Estimates from a network trained on simulations for known or invented materials

bcc Ca, isolated Ta solute atom
functional: ML-r2SCAN
heat of solution from its element: 1.80 eV